Estimates from a network trained on simulations.

ML-r2SCAN meta-GGA gives Sn3In2Pd6B2 (No. 189) a ħω_p of 4.4 eV.
ML-r2SCAN meta-GGA predicts that SnTlYF8 (No. 4) has an electron effective mass of 1.2 m₀.